A fitted model's guesses for possibly hypothetical materials (not calculations).

We ran ML-r2SCAN on amorphous Si41Al33La26 oxynitride with 34% N (remark: a learned potential made the glass) and found that its formation energy is -2.54 eV/atom. We ran ML-r2SCAN on the (011) surface of BaCaCoTe2Rh (space group P21/c) and found that its work function is 3.18 eV. We ran ML-r²SCAN+rVV10 on the orthorhombic ScAlO$_{3}$(100)/cubic GeTe(100) interface, fit 3 (remark: this method failed a lab check) and found that its work of separation is 0.60 J/m². When the (11$\bar{2}$0) surface plane of BaSO$_{3}$ (barium sulphite) (space group R3m, #160) is calculated with ML-r2SCAN, the ionization potential is 5.57 eV. When Cu2TaNbO4 (space group Pmma) is calculated with ML-HSE06, the predicted band gap is 0.75 eV. When TaLaO$_{x}$N$_{y}$ glass (Ta:La = 90:10, O:N = 50:50) is calculated with ML-r2SCAN (remark: a learned potential made the glass), the static dielectric constant is 25.9. We ran ML-r²SCAN+rVV10 on Ca$_{4}$Cl$_{14}$Cs$_{3}$K$_{3}$ (space group Immm, #71) and found that its electron effective mass is 0.50 m_e. We ran ML-r2SCAN on Sr2BiAsO6 (space group R-3) (at 300 K) and found that its isotopically pure lattice thermal conductivity is 1.73 W/(m K). When GaO$_{24}$P$_{6}$Ta$_{3}$ (space group P2/c, #13) is calculated with ML-r²SCAN+U and HSE06, the static dielectric constant is 8.7. We ran ML-r2SCAN on KO$_{4}$SbZr (space group P2$_{1}$, #4) and found that its shear modulus is 28.3 GPa. When amorphous Ga11Si3Se86 is calculated with ML-r²SCAN+D3 (remark: a learned potential made the glass), the predicted gap without tail states is 1.41 eV. We ran ML-HSEsol on AlFFrO$_{4}$P (space group P2$_{1}$3, #198) and found that its predicted band gap is 6.92 eV. When the (001) surface of Ag2WO4 (space group I4/mmm) is calculated with ML-r2SCAN, the ionization potential is 5.42 eV. When the (001) surface of La8Al (space group I4/mmm) is calculated with ML-r²SCAN+rVV10, the surface energy is 0.89 J/m2. When Ba$_{10}$K$_{2}$O$_{19}$Si$_{4}$ (space group P4/m, #83) is calculated with ML-r²SCANh, the predicted band gap is 4.67 eV. We ran ML-r2SCAN on Al$_{9}$Cr$_{5}$La$_{15}$Si$_{10}$W$_{6}$ (space group P4mm, #99) and found that its formation energy is -0.43 eV/atom. When a GaNiTi$_{4}$Zr$_{2}$(010) slab (space group Pmmm, #47) is calculated with ML-r2SCAN, the work function is 3.80 eV. We ran ML-r2SCAN on an Ir$_{8}$Li(110) slab (space group I4/mmm, #139) and found that its adsorption energy of H by r2SCAN is -0.74 eV. When Hf$_{0.44}$Zr$_{0.32}$Ta$_{0.24}$O$_{2.12}$ glass is calculated with ML-r²SCAN+rVV10 (remark: a learned potential made the glass), the Young's modulus is 132 GPa. When C$_{18}$H$_{20}$Zn$_{2}$N$_{8}$ (space group P$\bar{1}$, #2) is calculated with ML-r²SCAN+rVV10, the shear modulus is 5.2 GPa. We ran an ML model of the study of a defect (r²SCAN+rVV10, against HSE06's band edges) on an aluminum-for-cadmium substitution (AlCd) in Cd$_{2}$Se$_{3}$Zn (space group Cc, #9) (remark: further charges may be stable) and found that its defect's formation energy in mid-gap, under the growth that favours it is -0.44 eV. When CoF$_{6}$LiNi (space group C2/c, #15) is calculated with ML-r²SCAN+U, the electron effective mass is 25.0 m_e. We ran ML-HSE06 on Li$_{2}$Rb$_{2}$S$_{4}$Ti (space group C2/c, #15) and found that its predicted band gap is 3.34 eV. We ran ML-r2SCAN on Fe64PtSi63 (space group Pm-3m) and found that its shear modulus is 149 GPa. When the orthorhombic IrSi(101)/cubic Ge(111) interface is calculated with ML-r²SCAN+rVV10 (remark: this method failed a lab check), the work of separation is 2.40 J/m². When MgGa2GeN4 (space group P21) is calculated with ML-r²SCAN, averaged at 300 K, over all directions, the mean hole mass is 1.45 mₑ. We ran ML-r²SCAN+rVV10 on In$_{0.65}$Si$_{0.22}$Hf$_{0.13}$O$_{1.675}$ glass (remark: a learned potential made the glass) and found that its Young's modulus is 102 GPa. When magnesium vacancy diffusion in MgGeP$_{2}$ (magnesium germanium diphosphide) (space group I$\bar{4}$2d, #122) (ion charge: 2, path: the easiest) is calculated with ML-r²SCAN on a learned potential's paths, the migration barrier is 0.64 eV. When a Bi$_{2}$FeLa$_{3}$O$_{7}$Se$_{2}$(010) slab (space group Cmc2$_{1}$, #36) is calculated with an ML model of the study of adsorption in HSE06 (starting from r²SCAN's structures), the adsorption energy of H2O by HSE06 is -0.83 eV. When AlSiO$_{x}$N$_{y}$ glass (Al:Si = 61:39, O:N = 68:32) is calculated with ML-r²SCAN+rVV10 (remark: a learned potential made the glass), the Young's modulus is 164 GPa. We ran ML-r²SCAN+rVV10 on In$_{2}$Te$_{4}$Ti (space group I$\bar{4}$, #82) (at 300 K) and found that its isotopically pure lattice thermal conductivity is 1.79 W/(m K). We ran ML-r2SCAN on CuRu$_{3}$ (space group Pmmn, #59) and found that its shear modulus is 120 GPa.